Q: What does ML-DD-RSH-CAM with spin-orbit coupling give for tetragonal CdK2S4Si (space group P-42m, no. 111)?
A: The estimated band gap is 4.67 eV.

Task: estimate the ML-r2SCAN+rVV10 result for amorphous Hf81Ti13Ta6 oxide (remark: a learned potential made the glass).
Answer: density (d) 8.77 g/cc

Q: What does ML-r²SCAN give for a-(La2O3)0.55(Y2O3)0.45 (remark: a learned potential made the glass)?
A: The DC dielectric constant is 22.6.

Q: What does ML-r²SCAN give for YTiVCo12Si (space group R3m)?
A: The modulus of elasticity in shear is 61 GPa.

Task: estimate the ML-r2SCAN+U result for triclinic CoF6Zn (space group P-1, no. 2).
Answer: electron band mass 19.4 m_e

Task: estimate the ML-r²SCAN result for the (010) facet of orthorhombic BaIn2Rh2 (space group Fddd, no. 70).
Answer: work function φ 3.55 eV

Task: estimate the ML-r2SCAN and HSE06 result for RbYF4 (space group Cmcm).
Answer: static εr 6.7

Q: What does ML-r2SCAN+rVV10 with HSE06 band edges give for P-3m1 PtSe2(0001) on P63mc AlN(11-20) (remark: this method failed a lab check)?
A: The n-type barrier height is 3.79 eV.

Q: What does ML-r²SCAN give for orthorhombic Cu2Hf2Sc3 (space group Cmcm, no. 63)?
A: The formation energy from the elements is -0.09 eV/atom.

Q: What does ML-r2SCAN+rVV10 give for Pt3Sn (111) in contact with BaO-terminated BaSnO3 (001) (cubic perovskite structure) (remark: this method failed a lab check)?
A: The W_sep is 0.87 J/m2.

Task: estimate the ML-r²SCAN result for orthorhombic Al2CdO16Ta6Y2 (space group Pmc2_1, no. 26).
Answer: estimated band gap 1.18 eV

Task: estimate the ML-r2SCAN+rVV10 result for a Tl (0001) contact to 1L-PtSe2.
Answer: unrelaxed interfacial cleavage energy 0.59 J/m2

Q: What does ML-r²SCAN give for Ag and Cu on each other's sites in cubic AgCu7 (space group Fm-3m, no. 225) (charge: 0)?
A: The defect formation energy E_form of a closely spaced antisite pair is -0.14 eV.

Task: estimate the ML-r²SCAN result for orthorhombic C3CrNbSc2 (space group Cmcm, no. 63).
Answer: formation energy from the elements -0.53 eV/atom

Task: estimate the ML model of the study of adsorption in HSE06+D4 (starting from r2SCAN's structures) result for the (02-21) facet of rhombohedral Au9Cu2La (space group R-3m, no. 166).
Answer: ΔE_ads(NH3) at the HSE06-D4 level -1.20 eV

Q: What does ML-r²SCAN give for Sc and Zn on each other's sites in ScZn2 (space group P63/mmc) (charge: 0)?
A: The defect formation energy E_form of a closely spaced antisite pair is 1.91 eV.

Q: What does ML-r²SCAN give for a dilute Mo solute in cubic Ta (space group Im-3m, no. 229)?
A: The solution energy E_sol (elemental solute reference) is -0.34 eV.

Task: estimate the ML-r2SCAN+rVV10 result for Pm-3m ZrRh3(100) on Fm-3m Ni(111), fit 4 (remark: this method failed a lab check).
Answer: W_sep 4.54 J/m2

Q: What does ML-r²SCAN give for amorphous W40Al34Ti26 oxynitride with 13% N (remark: a learned potential made the glass)?
A: The DC dielectric constant is 13.4.

Task: estimate the ML-r2SCAN+rVV10 result for a-(Ga2O3)0.655(Al2O3)0.164(MgO)0.182 (remark: a learned potential made the glass).
Answer: density (d) 4.68 g/cc

Q: What does ML-r²SCAN give for amorphous Zn81Sn12Si7 oxide (remark: a learned potential made the glass)?
A: The DC dielectric constant is 12.5.

Task: estimate the ML-r2SCAN+rVV10 with HSE06 band edges result for Ta (100) [Im-3m] on top of Ca2Si (100) [Pnma] (remark: this method failed a lab check).
Answer: n-type barrier height 0.04 eV

Q: What does ML-r2SCAN and PBEsol+U give for tetragonal Ag2InO4 (space group I4_1/a, no. 88)?
A: The static εr is 18.4.

Q: What does ML-r2SCAN+rVV10 with HSE06 band edges give for the GeO2 (100) [P4_2/mnm]/Sb2S3 (100) [Pnma] interface?
A: The valence-band offset (GeO2 minus Sb2S3) is -2.98 eV.